crystal & symmetry & functional & rigidity modulus [GPa] \\
\hline
Mn3CoAt8 & P1 & ML-r2SCAN+rVV10 & 7.3 \\
Al6VCo2CuO12 & P-6m2 & ML-r²SCAN & 93 \\
Cs3BiU2S9 & P-3m1 & ML-r2SCAN+rVV10 & 26.4 \\
Be3AlV2O8 & P21/m & ML-r2SCAN+U & 121 \\
RbCa3TaNb6O21 & P1 & ML-r²SCAN & 47.5 \\
Sr3As4O12I2 & R-3 & ML-r²SCAN & 25.6 \\
La7Gd9Si8O40 & P1 & ML-r²SCAN & 58 \\
Y3InAs2Te2 & P63/mmc & ML-r²SCAN & 30.9 \\
Na4CuSb2Au & Pm & ML-r²SCAN & 14.6 \\
Co5VW4 & P4/mmm & ML-r²SCAN & 116 \\
Hf19Ge5 & P2/m & ML-r²SCAN & 63 \\
MnTe2 & P-3m1 & ML-r²SCAN & 12.5 \\
Y4Zr2Fe4Ir3N2 & P-42m & ML-r²SCAN & 63 \\
BaSr6Ca5 & Immm & ML-r²SCAN & 6.9 \\
RbC4O4Tl3H2 & P-1 & ML-r²SCAN & 6.5 \\
Zr5Ni3Rh2Se10 & I4/mmm & ML-r2SCAN+rVV10 & 41.2 \\
SrCaNi3 & P3m1 & ML-r2SCAN+rVV10 & 19.3 \\
NiPdF2 & P4/mmm & ML-r2SCAN+U & 30.5 \\
V6Zn4CrO17 & Pmmn & ML-r2SCAN+U & 66 \\
Sc5PdGa2 & I4/mcm & ML-PBEsol & 28.7 \\
Y3Pd2Ni3 & Cmcm & ML-r²SCAN & 30.3 \\
Ti3AlGe2 & I4/mmm & ML-r2SCAN+D4 & 72 \\
Sr6Bi2O11 & C222 & ML-r²SCAN & 41.4 \\
Ta3Cr & Pm-3n & ML-r²SCAN & 73 \\
ordered SnSb0.5As0.5 & R-3m & ML-r²SCAN & 33.5 \\
CuCoCrNbO6 & Pna21 & ML-r2SCAN+rVV10 & 57 \\
Ti3Be4PdC6 & Imm2 & ML-r²SCAN & 166 \\
Y7NbZn16NiRh7 & P-4m2 & ML-r²SCAN & 33.8 \\
FeMn4S8 & F-43m & ML-r²SCAN & 27.9 \\
Sr2Ga2GeO7 & P-421m & ML-r2SCAN+rVV10 & 43.6 \\
Y16Bi15CrO48 & P1 & ML-r2SCAN+rVV10 & 37.8 \\
HfZrRh4Zn2 & P4/mmm & ML-r²SCAN & 77 \\